Estimates, from a fitted model

# ML-estimated refractive index n; ML-estimated melting point T_m [kelvin]
Cr2O17Rb4Ti4Tl2 | 2.01 1300
Mg3SiO4F1.7Cl0.3 | 1.57 1800
BaCs2Gd2HfS7 | 2.30 1800
B2CaGe2O8 | 1.70 1500
Ca4LiO7Sb | 1.83 2100
Rb4Ba3C5O15 | 1.60 1100
K2MnH4(SeO5)2 (space group P21/c) | 1.59 730
AgSe2Sm | 2.95 1400
Cd2H8N2O12Se3 | 1.71 630
BiH7C2SO8 | 1.80 580
Pt(CH3)2Cl2 | 1.75 350
MgNaO9P3 | 1.55 1200
Cu3P3RbS11 | 2.37 810
Rb3FeAgCl6 (space group R-3c) | 1.68 750
F4H2Na2O3S | 1.35 490
La0.94Ce0.06F3 | 1.56 1600